Estimated by a model fitted to DFT

Compound, Functional, Remark, Work of separation [J/m²]
V3Si (110) grown on MgGeAs2 (110), ML-predicted r2SCAN+rVV10, this method failed a lab check: work of separation, 3.57
HgCdTe2 (100) [zincblende (110)] grown on NdScO3 (001), ML-predicted r2SCAN+rVV10, -, 0.66
PdSb2 (111) grown on Pd (111), ML-predicted r2SCAN+rVV10, -, 2.9
NiTe2 (0001) grown on MgAl2C2 (10-11), ML-predicted r2SCAN+rVV10, this method failed a lab check: work of separation, 0.76
Im-3m Fe(110) on C2/m NbTe2(10-1), ML-predicted r2SCAN+rVV10, -, 1.76
Ca (110) grown on MoSi2 (110), ML-predicted r2SCAN+rVV10, -, 1.85
Pm-3m VIr3(110) on P6222 CrSi2(10-10), ML-predicted r2SCAN+rVV10, this method failed a lab check: work of separation, 5.19
Sm (0001) grown on CaIr2P2 (10-10), ML-predicted r2SCAN+rVV10, this method failed a lab check: work of separation, 2.78
Sr (111) in contact with HfSiO4 (101), ML-predicted r2SCAN+rVV10, this method failed a lab check: a work of adhesion's change between two substrates, 1.41
Bi2Ru2O7 (100) grown on MoP (10-10), ML-predicted r2SCAN+rVV10, -, 1.38
Co2MnSn (111) grown on Bi2Ru2O7 (111), ML-predicted r2SCAN+rVV10, -, 3.11
hexagonal C (0001) grown on c-BN (111)A, ML-predicted r2SCAN+rVV10, this method failed a lab check: work of separation, 0.49
F-43m NbRuSb(100) on F-43m YNiBi(100), ML-predicted r2SCAN+rVV10, -, 3.29
TiTe2 (0001) grown on SnO (001), ML-predicted r2SCAN+rVV10, this method failed a lab check: work of separation, 0.26
HfTe3 (001) grown on Fe (110), ML-predicted r2SCAN+rVV10, -, 1.61
In4Se3 (100) grown on tetragonal BaTiO3 (100), ML-predicted r2SCAN+rVV10, -, 0.85
Pm-3m PrHg(111) on Fd-3m HfW2(111), ML-predicted r2SCAN+rVV10, -, 3.68
Pnma TiSi(110) on R-3m Y2C(10-14), ML-predicted r2SCAN+rVV10, -, 2.24
Po (100) grown on GeS (001), ML-predicted r2SCAN+rVV10, this method failed a lab check: work of separation, 0.31
NbAu2 (10-11) grown on Mo5Si3 (101), ML-predicted r2SCAN+rVV10, -, 3.53
Co2Si (100) grown on RbAlF4 (001), ML-predicted r2SCAN+rVV10, this method failed a lab check: work of separation, 0.23
Na2O (111) grown on Cu2CdSiSe4 (010), ML-predicted r2SCAN+rVV10, -, 0.38
YH2 (111) grown on AgScO2 (01-12), ML-predicted r2SCAN+rVV10, this method failed a lab check: work of separation, 1.36
B13C2 (0001) grown on Cu3Al (001), ML-predicted r2SCAN+rVV10, -, 3.19
TmTl (111) grown on SnSb2Te4 (0001), ML-predicted r2SCAN+rVV10, this method failed a lab check: work of separation, 1.92
bcc W (110) grown on PtIn2 (110), ML-predicted r2SCAN+rVV10, -, 3.7
ZnSnO3 (11-20) grown on LaTaO4 (001), ML-predicted r2SCAN+rVV10, -, 1.74
Ta3AlC2 (0001) grown on CsF (100), ML-predicted r2SCAN+rVV10, this method failed a lab check: work of separation, 0.33
ScSb (100) grown on PdTe2 (0001), ML-predicted r2SCAN+rVV10, -, 0.62
Pd4Se (001) grown on TiO2 (112) [I4_1/amd], ML-predicted r2SCAN+rVV10, this method failed a lab check: work of separation, 1.08
Pd2B (010) grown on YCu5 (10-10), ML-predicted r2SCAN+rVV10, -, 3.05
Pd2B (110) grown on RbSmS2 (0001), ML-predicted r2SCAN+rVV10, this method failed a lab check: work of separation, 0.62